To the reader: each result here is what a machine-learned model estimates the named functional would give, not a calculation or measurement. Some random noise has been added.

For one Si atom in place of a host Ge atom and the Re_Ge substitutional defect side by side in Ge, we find the surrogate HSE06 neutral-pair binding energy to be about 0.31 eV.
With the surrogate HSE06 functional, the attachment energy (one extra neutral interstitial joining a neutral cluster, positive if bound) for Ge (Fd-3m) containing one Ru atom in an interstitial position attached to the C2V cluster works out to 4.07 eV.
Going by surrogate HSE06, the vacancy-dopant cluster binding energy (amount by which the neutral cluster lies below all its isolated neutral parts) for a single Be3SV defect in Si (Fd-3m) should be 7.7 eV.
Within the surrogate HSE06 approximation, the capture energy (drop in energy on adding one neutral interstitial to the neutral cluster) for the GaV cluster in Ge (Fd-3m) with the Ti_i defect attached takes the value 3.2 eV.
For the Cu-on-Si substitution immediately neighbouring substitutional Co in Si (Fd-3m) (remark: all defects neutral), we find the surrogate HSE06 defect-pair binding energy to be 0.5 eV.
If you need the total cluster binding energy for a vacancy whose nearest neighbours include two P and one S in Si (Fd-3m) (remark: all defects neutral), surrogate HSE06 gives 6.0 eV.
For the pair binding energy (energy of the isolated neutral defects minus that of the neutral pair) for Cr at an interstitial site immediately neighbouring substitutional Pt on the Ge site in SiGe, ordered as zinc blende (the real alloy is random), the surrogate HSE06 value is 1.64 eV.
The surrogate HSE06 prediction for the pairing energy (isolated neutral defects minus neutral pair, positive if bound) of a pair of adjacent defects in SiGe comprising the Al_Ge substitutional defect and an extra Ru atom between lattice sites is 1.1 eV.
System: a single B interstitial adjacent to the F interstitial in SiGe, ordered as zinc blende (the real alloy is random); functional: surrogate HSE06; neutral-state binding energy: 1.8 eV.
The surrogate HSE06 number for the total cluster binding energy of the dopant-decorated vacancy CS3V in Ge (remark: all defects neutral) is 7.5 eV.
The short answer is that the surrogate HSE06 pairwise binding energy for Si with Co substituting for Si sitting right next to the Li_i defect (remark: all defects neutral) is 1.7 eV.
For an extra F atom between lattice sites trapped by a vacancy whose nearest neighbours include one C in Ge, the interstitial trapping energy (energy before capture minus energy after, neutral charge states throughout) at the surrogate HSE06 level of theory is 1.7 eV.
Our surrogate HSE06 estimate of the binding energy (energy released when two neutral defects form a neutral pair) for Sb on a host lattice site next to interstitial Al in silicon is -0.1 eV.
[surrogate HSE06] The interstitial-to-cluster binding energy for Si (Fd-3m) containing one Mn atom in an interstitial position attached to a cluster of two Be substituted next to a vacancy (remark: all defects neutral) is about 2.23 eV.
Within surrogate HSE06, the defect-defect binding energy for an extra Co atom between lattice sites and the O interstitial in adjacent positions in the Ge lattice (remark: all defects neutral) comes to about 0.6 eV.
